Q: What does ML-DFT-HSE06 give for CoO4Ra3 (space group C2/c)?
A: The predicted smallest valence-to-conduction band separation at the same k-point is 3.26 eV.

Task: estimate the ML-r²SCANh result for C6H6O4 (space group P21/m).
Answer: predicted smallest valence-to-conduction band separation at the same k-point 5.40 eV

Task: estimate the ML-r²SCAN+U result for Co6Cu4F24Ga (space group P-31c).
Answer: predicted smallest valence-to-conduction band separation at the same k-point 0.41 eV

Task: estimate the ML-DFT-r2SCAN result for Co2RbS8Sc3 (space group C2/m).
Answer: predicted smallest valence-to-conduction band separation at the same k-point 0.86 eV

Q: What does ML-DFT-HSE06 give for K2Te2O5 (space group C2/c)?
A: The predicted smallest valence-to-conduction band separation at the same k-point is 4.27 eV.

Task: estimate the ML-DFT-HSE06 result for Al2Ba7S3Se9 (space group I4/m).
Answer: predicted smallest valence-to-conduction band separation at the same k-point 2.58 eV

Q: What does ML-DFT-PBEsol give for InAsO4 (space group I41/a)?
A: The predicted smallest valence-to-conduction band separation at the same k-point is 1.71 eV.

Q: What does ML-r²SCAN+rVV10 give for ClH12O6PV7 (space group P-1)?
A: The predicted smallest valence-to-conduction band separation at the same k-point is 0.68 eV.

Q: What does ML-DFT-HSE06 give for LiPRa (space group P63/mmc)?
A: The predicted smallest valence-to-conduction band separation at the same k-point is 1.57 eV.

Task: estimate the ML-DFT-r2SCAN result for Mg3Ga2SiP4N12 (space group P212121).
Answer: predicted smallest valence-to-conduction band separation at the same k-point 4.30 eV

Q: What does ML-r²SCAN+U give for Br6MnSr2 (space group P21/c)?
A: The predicted smallest valence-to-conduction band separation at the same k-point is 4.18 eV.

Task: estimate the ML-DFT-HSE06 result for K2RuOPCl5 (space group Pnma).
Answer: predicted smallest valence-to-conduction band separation at the same k-point 3.39 eV

Task: estimate the ML-DFT-HSE06 result for bismuth indate (BiInO3) (space group R-3).
Answer: predicted smallest valence-to-conduction band separation at the same k-point 3.93 eV

Q: What does ML-DFT-HSE06 give for CsF6NaRbTl (space group F-43m)?
A: The predicted smallest valence-to-conduction band separation at the same k-point is 5.80 eV.

Task: estimate the ML-r²SCAN+rVV10 result for BiLiTe2 (space group R-3m).
Answer: predicted smallest valence-to-conduction band separation at the same k-point 1.38 eV

Task: estimate the ML-DFT-HSE06 result for HIn2K5LiNS5 (space group P-1).
Answer: predicted smallest valence-to-conduction band separation at the same k-point 3.31 eV